Predictions of a model fitted to DFT for real and hypothetical materials

Compound; Symmetry; System; Method; Remark; Result
Ti2N–Si(111) interface, with S segregation; -; -; ML-r²SCAN; -; energy per unit interface area 0.53 J m⁻²
ordered Cs1.5Rb0.5CuP; Pm; -; ML-r2SCAN+rVV10; -; effective mass (holes) 1.79 m₀
CuRh2As; Fm-3m; neutral Va_{As}, As-rich; ML-r2SCAN+rVV10; -; energy of formation 1.41 eV
amorphous ZnO–In2O3–Ga2O3 (77.3 mol% ZnO, 19 mol% In2O3, 3.7 mol% Ga2O3); -; -; ML-r2SCAN+rVV10; a learned potential made the glass; ρ 6.05 g/cm³
amorphous Si0.58Y0.21B0.21O0.72N0.72; -; -; ML-r2SCAN+rVV10; a learned potential made the glass; formation energy per atom -2.10 eV atom⁻¹
SnBiSbO6; P-31c; Sb_{Sn}, growth conditions most conducive to defect formation; ML-r2SCAN with HSE06 band edges; further charges may be stable; formation energy for E_F in the middle of the band gap -0.44 eV
amorphous Si0.6Sm0.4O1.1N0.47 on 4H-SiC; -; -; ML-r2SCAN with hybrid band edges; "a learned potential made the glass; this method failed a lab check; 4f levels left out"; conduction band offset (Si0.6Sm0.4O1.1N0.47 relative to 4H-SiC) 1.44 eV
AlZn on amorphous ZrO2; -; -; ML-r²SCAN; a learned potential made the glass; work of separation W_sep without relaxation 1.85 J m⁻²
CuSiO3·H2O; R-3; -; ML-r²SCAN; -; static dielectric constant ε_0 6.20
Pt2MnO6; C2/m; -; ML-r2SCAN+rVV10; without LO-TO splitting; ω_max(Γ) 640 cm^-1
NaSbO3/SrHfO3 heterojunction on SrTiO3(001); -; -; an ML model of a dielectric-dependent hybrid + spin-orbit coupling; this method failed a lab check; band offset CBM(SrHfO3) − CBM(NaSbO3) 3.48 eV
Ag2Ba8Si(100) surface; Cm; -; ML-r²SCAN; -; workfunction 2.29 eV